Machine-learning estimates, not calculations

tetragonal CuAlTe2(001) covered by trigonal Ta2C(01-11) by ML-predicted r²SCAN+rVV10 (remark: this method failed a lab check: work of separation) -> work of separation 1.81 J/m²
tetragonal ZnSiAs2(110) covered by tetragonal MnPt(110) by ML-predicted r²SCAN+rVV10 (remark: this method failed a lab check: work of separation) -> work of separation 2.03 J/m²
cubic K3OI(100) covered by orthorhombic Ru5Si3(010) by ML-predicted r²SCAN+rVV10 (remark: this method failed a lab check: work of separation) -> work of separation 1.53 J/m²
Ti-terminated Ti2GaC(0001) (211 MAX structure)/Pt(111) interface by ML-predicted r²SCAN+rVV10 (remark: this method has passed no lab check, and failed one on pairs that react) -> work of separation 6.13 J/m²